# Learned estimates of DFT results for materials that may not exist

Calculations on the monoclinic BaRbCl2F (1 0 -1) surface (P21/m) (from the bulk band edges) with ML-r2SCAN yield an E_vac − E_CBM of 1.1 eV.
With ML-HSE06, we obtain for the (1 0 1) surface of tetragonal scandium vanadium oxide (ScVO4) (I41/amd) (from the bulk band edges) an E_vac − E_CBM of 3.5 eV.